Surrogate-model predictions

Crystal  Space group  Case  Method  Remark  Result
SiC  F-43m  Sn hopping via vacancies, 3C, on C's site, paired with a vacancy of C, charge +1  ML-estimated r2SCAN  -  migration barrier 7.15 eV
wurtzite GaN  -  nearest-neighbour configuration of interstitial Fe and one S atom in place of a host N atom  estimated HSE06  shallow levels aren't counted  energy of the +3/+2 transition below the conduction band bottom 2.88 eV
monoclinic ZrO2  -  Mn on Zr's site next to N on O's site  ML-predicted HSE06  shallow levels aren't counted  +6/+4 level relative to the VBM 0.4 eV
diamond-cubic Ge  Fd-3m  Ge vacancy beside a Bi atom occupying a Ge site  surrogate HSE06  -  energy gain upon Bi_Ge(+1) + v_Ge(-3) → Bi_Ge–v_Ge(-2) 1.64 eV
ZnSe  F-43m  C migration by the interstitial mechanism, zinc-blende, charge 0  ML-HSE06  -  diffusion barrier 1.1 eV
monoclinic HfO2  -  extra, interstitial Cu atom next to an extra, interstitial H atom  surrogate HSE06  -  binding energy at E_F = the host's own trapped hole's level -0.79 eV
wurtzite AlN  P63mc  nearest-neighbour pair of C substituting for Al and the P-on-Al substitution  ML-estimated HSE06  shallow levels aren't counted  energy of the -2/-3 transition above the valence band top 5.13 eV
HfZrO4  Pc  Sc in place of one Zr atom beside a Be atom occupying a Zr site, an ordered alloy  ML-estimated HSE06  -  binding energy (positive if they attract) (between neutral defects) 1.12 eV
diamond  -  Mg_C-Mn_i complex  ML-estimated HSE06  shallow levels aren't counted  (+2/+1) level measured from the valence band maximum 0.99 eV
ZnTe  F-43m  Co migration by the interstitial mechanism, zinc-blende, charge 0  ML-estimated HSE06  -  migration barrier 0.35 eV
β-Ga2O3  -  single Mo atom replacing Ga in the first coordination shell of a single Na atom replacing Ga  ML-estimated HSE06  -  neutral binding energy 4.47 eV
zinc-blende SiGe  F-43m  nearest-neighbour configuration of a single C atom replacing Si and Al on the Si sublattice, an ordered alloy  estimated HSE06  -  Fermi-level-dependent binding energy at the valence band's top 0.08 eV